Surrogate-model predictions

Compound & Symmetry & Case & Theory & Result \\
\hline
h-BN & P63/mmc & Mo on B's site next to Re on B's site & estimated HSE06 & association energy (neutral pair from neutral constituents, energy released on pairing) 1.62 eV \\
bixbyite diindium trioxide & - & substitutional Cl impurity at the O site paired with a substitutional Cu impurity at the In site & estimated HSE06 & association energy (Cl_O^{•} + Cu_In^{×} -> (Cl_O-Cu_In)^{•}, energy released on pairing) 0.7 eV \\